Neural-network predictions for materials that may not exist (not first-principles results).

We ran ML-r2SCAN on substitutional La on the Hf site (La(Hf)) in hafnium silicate (HfSiO4) (I41/amd) (remark: further charges may be stable) and found that its transition level above valence band (+1/0) is 0.21 eV.

We ran ML-r2SCAN+rVV10 with HSE06 band edges on substitutional C on the O site (C(O)) in diphosphorus pentoxide (P2O5) (Pnma) (remark: further charges may be stable) and found that its transition level above valence band (+1/0) is 2.85 eV.

We ran ML-HSE06 on substitutional Mn on the Mg site (Mn(Mg)) in Cu2MgO4 (I41/a) (remark: further charges may be stable) and found that its transition level above valence band (+1/0) is 1.33 eV.

When interstitial Sb in ScSnSbS5 (C2/m) is calculated with ML-r2SCAN+rVV10 with HSE06 band edges (remark: further charges may be stable), the transition level above valence band (+1/0) is 1.15 eV.

We ran ML-r2SCAN+rVV10 with HSE06 band edges on the S self-interstitial (S(i)) in HgCdS2 (Pmn21) (remark: further charges may be stable) and found that its transition level above valence band (+1/0) is 0.56 eV.

We ran ML-HSE06 on the S vacancy (V(S)) in La4SeS5 (C2/m) (remark: further charges may be stable) and found that its transition level above valence band (+1/0) is 1.53 eV.

When the S vacancy (V(S)) in RuAsS (P21/c) is calculated with ML-r2SCAN with HSE06 band edges (remark: further charges may be stable), the transition level above valence band (+1/0) is 0.55 eV.

When Ta on Ag's site in AgTa3O8 (P21/c) is calculated with ML-r2SCAN with HSE06 band edges (remark: further charges may be stable), the transition level above valence band (+1/0) is 3.33 eV.

We ran ML-HSE06 on Te on S's site in TeS2 (P21/c) (remark: further charges may be stable) and found that its transition level above valence band (+1/0) is 0.28 eV.

When the As self-interstitial (As(i)) in AcAs3Se6 (P21/m) is calculated with ML-r2SCAN+rVV10 with HSE06 band edges (remark: further charges may be stable), the transition level above valence band (+1/0) is 0.88 eV.

We ran ML-HSE06 on substitutional Si on the N site (Si(N)) in Ca3VN3 (Cmcm) (remark: further charges may be stable) and found that its transition level above valence band (+1/0) is 0.30 eV.

When substitutional Ru on the C site (Ru(C)) in C12H6O3 (C2/c) is calculated with ML-HSE06 (remark: further charges may be stable), the transition level above valence band (+1/0) is 1.08 eV.

We ran ML-r2SCAN with HSE06 band edges on Sb vacancy in Ag8Sb8SeS7 (Pnma) (remark: further charges may be stable) and found that its transition level above valence band (+1/0) is 0.36 eV.

We ran ML-r2SCAN with HSE06 band edges on the Pt self-interstitial (Pt(i)) in Nb2Pt3Se8 (Pbam) (remark: further charges may be stable) and found that its transition level above valence band (+1/0) is 0.55 eV.

We ran ML-DD-RSH-CAM on antisite Si on the Be sublattice (Si(Be)) in BeCdSi2As4 (I-4) (remark: further charges may be stable) and found that its transition level above valence band (+1/0) is 1.27 eV.

We ran ML-HSE06 on antisite S on the Mn sublattice (S(Mn)) in MnW2Se2S4 (Pc) (remark: further charges may be stable) and found that its transition level above valence band (+1/0) is 0.16 eV.

We ran ML-r2SCAN+rVV10 with HSE06 band edges on H at an interstitial site (H(i)) in B3GaAs4 (P-43m) (remark: further charges may be stable) and found that its transition level above valence band (+1/0) is 0.53 eV.

When N on P's site in BaP10 (Cmc21) is calculated with ML-HSE06 (remark: further charges may be stable), the transition level above valence band (+1/0) is 0.12 eV.

We ran ML-r2SCAN with HSE06 band edges on antisite Cd on the N sublattice (Cd(N)) in CdHfN2 (I-42d) (remark: further charges may be stable) and found that its transition level above valence band (+1/0) is 2.17 eV.

We ran ML-DD-RSH-CAM on N on O's site in SrSnTeO6 (P312) (remark: further charges may be stable) and found that its transition level above valence band (+1/0) is 2.67 eV.

We ran ML-HSE06 on erbium incorporated on the palladium sublattice in PdSe2O5 (C2/c) (remark: further charges may be stable; 4f levels left out) and found that its transition level above valence band (+1/0) is 1.96 eV.

When substitutional Mn on the Cd site (Mn(Cd)) in Cd4TeSe3 (Pmm2) is calculated with ML-HSE06 (remark: further charges may be stable), the transition level above valence band (+1/0) is 0.01 eV.

When substitutional Al on the Si site (Al(Si)) in Si11Ge8Te4Se15 (P-4) is calculated with ML-HSE06 (remark: further charges may be stable), the transition level above valence band (+1/0) is 0.12 eV.

We ran ML-r2SCAN with HSE06 band edges on the O vacancy (V(O)) in calcium zirconate (CaZrO3) (Pm-3m) (remark: further charges may be stable) and found that its transition level above valence band (+1/0) is 4.25 eV.